Estimates from a network trained on simulations for materials that may not exist:

Cu3Ti3Sb4 (space group #14)
functional: ML-r2SCAN+rVV10
Debye temperature: 340 K